Formula	Space group	Case	Theory	Remark	Result
BaZnS$_{2}$O$_{8}$	Cc	(010) slab, from the bulk band edges	ML-HSE06	-	ionization potential (IP) 8.95 eV
Na (110) deposited on α-cristobalite-structured SiO$_{2}$ (001)	-	-	ML-r²SCAN+rVV10 with HSE06 band edges	-	barrier height Φ$_{Bn}$ 2.27 eV
Y6C3OS2	C2/m	-	ML-r²SCAN	-	elastic shear modulus 86 GPa
β-Ga$_{2}$O$_{3}$/β-(Al$_{x}$Ga$_{1-x}$)$_{2}$O$_{3}$ (x = 0.625), coherently strained to ($\bar{2}$01)-oriented β-Al$_{0.5}$In$_{0.25}$Ga$_{1.25}$O$_{3}$	-	-	an ML model of a dielectric-dependent hybrid + spin-orbit coupling	this method failed a lab check	barrier height for holes going from the first layer to the second layer 0.26 eV